Estimates for ideal, clean interfaces

crystal & method & remark & work of separation [J/m²] \\
\hline
tetragonal Ti2N (110)/trigonal La2O3 (01-11) stack & surrogate r2SCAN+rVV10 & this method failed a lab check: work of separation & 2.01 \\
orthorhombic Ir3Si4 (100)/orthorhombic InVO4 (011) stack & surrogate r2SCAN+rVV10 & this method failed a lab check: work of separation & 2.26 \\
cubic ZnS (111)B/GaSe (0001) [P-6m2] stack & surrogate r2SCAN+rVV10 & - & 0.31 \\
tetragonal MoO2 (101)/rhombohedral Sr3V2O8 (01-12) stack & surrogate r2SCAN+rVV10 & this method failed a lab check: work of separation & 1.16 \\
cubic Si (111)/tetragonal AgTcO4 (112) stack & surrogate r2SCAN+rVV10 & - & 2.32 \\
cubic BaMoO3 (110)/tetragonal Ba2CaWO6 (110) stack & surrogate r2SCAN+rVV10 & this method failed a lab check: work of separation & 0.97 \\
cubic PaIr3 (111)/tetragonal Ta2Si (112) stack & surrogate r2SCAN+rVV10 & - & 4.64 \\
Pbcn V2C(010) on P63/mmc Ti2AlN(0001) & surrogate r2SCAN+rVV10 & - & 4.82 \\
Y(0001) on Zr-ended SrZrO3(101) (orthorhombic perovskite structure) & surrogate r2SCAN+rVV10 & this method failed a lab check: a work of adhesion's change between two substrates & 1.73 \\
Fd-3m LiGa(111) on Fd-3m Si(111) & surrogate r2SCAN+rVV10 & this method failed a lab check: work of separation & 1.93 \\
cubic Al (110)/trigonal Er2O2Se (0001) stack & surrogate r2SCAN+rVV10 & this method failed a lab check: work of separation & 1.33 \\
Ca(111) on AlN(10−10) (wurtzite structure) & surrogate r2SCAN+rVV10 & this method failed its lab check & 1.76 \\
F-43m TiPtGe(110) on Cmcm CaPtO3(001) & surrogate r2SCAN+rVV10 & - & 2.5 \\
cubic Pb (100)/trigonal Ag2F (10-10) stack & surrogate r2SCAN+rVV10 & - & 1.13 \\
Fm-3m Ir(111) on P6/mmm YSi2(10-11) & surrogate r2SCAN+rVV10 & - & 4 \\
cubic CoSi2 (110)/cubic Al (110) stack & surrogate r2SCAN+rVV10 & - & 2.3 \\